Estimated by a model fitted to DFT

Q: What does surrogate r²SCAN+rVV10 give for R-3m PtCoO2(01-12) on P21/m HfTe3(001)?
A: The ideal work of separation (W_sep) is 0.89 J/m².

Task: estimate the surrogate r²SCAN+rVV10 result for Li(110) on ZrO2(001) (baddeleyite structure) (remark: this method failed a lab check: a work of adhesion's change between two substrates).
Answer: separation work 1.47 J/m²